* Ba$_{2}$Pt$_{4}$In$_{3}$Sb (P$\bar{4}$m2, #115): ML-r²SCAN interband ε2 (2 eV) 14.1